Estimated by a model fitted to DFT

Ce(001) on Ti-ended Ti5Si3(10−11) (Mn5Si3 structure) by estimated r²SCAN+rVV10 (remark: this method has passed no lab check, and failed one on pairs that react) => W_sep 2.91 J/m2
cubic LaZn (110) on top of monoclinic LuTaO₄ (010) by estimated r²SCAN+rVV10 (remark: this method failed a lab check: work of separation) => W_sep 1.08 J/m2
cubic RbBr (100) on top of tetragonal SrMoO₄ (101) by estimated r²SCAN+rVV10 => W_sep 0.44 J/m2
bcc Li (100) on top of A15 Cr₃Si (100) by estimated r²SCAN+rVV10 => W_sep 2.11 J/m2
Cmcm SrSn(010) on I41/amd CaCrO4(110) by estimated r²SCAN+rVV10 (remark: this method failed a lab check: work of separation) => W_sep 0.93 J/m2
cubic VH₂ (111) on top of cubic TbHg (111) by estimated r²SCAN+rVV10 => W_sep 2.32 J/m2
P21/m V2O5(001) on Immm Sr2PdO3(001) by estimated r²SCAN+rVV10 => W_sep 0.77 J/m2
cubic Nb₃Al₂C (110) on top of bcc Li (110) by estimated r²SCAN+rVV10 => W_sep 2.2 J/m2